These calculated values have been blurred a little, so none is exact.

Here the Gibbs energy of GB segregation for the W(Cl) alloy at 600 K is given by approximate DFT-r2SCAN as -2.7 eV.
Approximate DFT-r2SCAN | the Cu(K) alloy at 500 K | Gibbs energy of GB segregation | -1.51 eV
Our approximate DFT-r2SCAN estimate of the Gibbs energy of GB segregation for O in Al at 850 K is about -0.4 eV.
Density functional theory with approximate DFT-r2SCAN puts the Gibbs energy of GB segregation for the Mo(Mg) alloy at 450 K at -0.66 eV.
For Tc in Mo at 400 K, we find the approximate DFT-r2SCAN Gibbs energy of GB segregation to be -0.37 eV.
The Gibbs energy of GB segregation that approximate DFT-r2SCAN assigns to Sc in Ni at 850 K is -0.97 eV.
The approximate DFT-r2SCAN result for the Gibbs energy of GB segregation of the Al(Si) alloy at 650 K is about -0.50 eV.
